Calculated results with some random noise added

β-Ga2O3 [C2/m], N occupying one O site in the first coordination shell of Cl substituting for O by approximate HSE06 -> transition level above valence band (+1/0) 1.63 eV
α-Al2O3, Ge substituting for Al immediately neighbouring Ge substituting for Al by approximate HSE06 (remark: some electrons of Ge_Al–Ge_Al(-4) may be the host's own; some electrons of Ge_Al(-3) may be the host's own) -> binding energy (positive if they attract) (Ge_Al(-3) + Ge_Al(-1) → Ge_Al–Ge_Al(-4)) -0.97 eV
bixbyite Y2O3, Si replacing an Y atom next to Zr in place of one Y atom by approximate HSE06 -> location of ε(0/-1) above the valence band edge 4.95 eV
germanium, 0 state of Ar(i) by approximate r2SCAN -> hopping barrier for long-range diffusion (in all three dimensions) 1.79 eV
wurtzite ZnO [P63mc], Ag at a site normally held by Zn paired with Al occupying one Zn site at nearest-neighbour distance by approximate HSE06 -> binding energy with pair and constituents neutral 2.56 eV
fcc Ag, vacancy-mediated Cu_Ag (V_Ag partner) by approximate r2SCAN -> migration barrier (in all three dimensions) 0.4 eV
monoclinic HfO2, N_O-N_O pair by approximate HSE06 -> binding energy at E_F = mid-gap -0.29 eV
4H-SiC, nearest-neighbour configuration of the Mg-on-Si substitution and the Mg_Si substitutional defect by approximate HSE06 (remark: Mg_Si–Mg_Si can rearrange into a lower defect) -> binding energy of the +1 complex -0.18 eV
BN [F-43m], complex of a H atom at an interstitial site and a H interstitial by approximate HSE06 -> (+2/0) level measured from the valence band maximum 2.25 eV
bulk 2H-WSe2, complex of a phosphorus atom occupying a selenium site and a Ta_W substitution by approximate HSE06 -> binding energy (positive if they attract) (Fermi level at mid-gap) -0.53 eV
zinc-blende GaP, interstitially diffusing Co with charge +1, unpaired electrons: 2 by approximate r2SCAN -> migration barrier (in all three dimensions) 0.47 eV
cubic Sc2O3, F on O's site next to a vacancy of Sc by approximate HSE06 -> neutral binding energy 4.21 eV
InP [F-43m], Zr_In with a neighbouring V_In carrying total charge -2, zinc-blende by approximate r2SCAN -> migration barrier (in all three dimensions) 1.58 eV
w-AlN, complex of C on the N sublattice and C occupying one N site at nearest-neighbour separation by approximate HSE06 -> neutral binding energy 0.75 eV
β-Si3N4 [P63/m], V_N-H_i pair by approximate HSE06 -> -2/-3 level, VBM-referenced 5.9 eV
2H-MoS2 [P63/mmc], nearest-neighbour pair of the Mo vacancy and the Mo vacancy by approximate HSE06 (remark: v_Mo–v_Mo can rearrange into a lower defect) -> charge-neutral pair binding energy 2.42 eV